Estimated by a model fitted to DFT

Crystal	Method	Remark	Ideal work of separation [J m⁻²]
RbHoS2(10-14) deposited on Si2N2O(100)	estimated r²SCAN+rVV10	-	1.3
PbS(111) deposited on Rb2O(111)	estimated r²SCAN+rVV10	-	0.9
Cu(100) deposited on Ni3Sn4(001)	estimated r²SCAN+rVV10	-	2.4
Pm-3m ZrIr3(111) on Pm-3m LaMg(110)	estimated r²SCAN+rVV10	-	3.4
Pm-3m ScPd3(110) on I4/mmm ZrAl3(101)	estimated r²SCAN+rVV10	-	4.1
NdCd(110) deposited on rhombohedral LaAlO3(01-12)	estimated r²SCAN+rVV10	this method failed a lab check: work of separation	1.8
Fm-3m Au(111) on Fm-3m Co2MnSn(100)	estimated r²SCAN+rVV10	-	3.1
SrPd5(11-21) deposited on ThIr5(11-21)	estimated r²SCAN+rVV10	-	4.2
cubic ZnS(110) deposited on ZnPtF6(01-12)	estimated r²SCAN+rVV10	-	0.6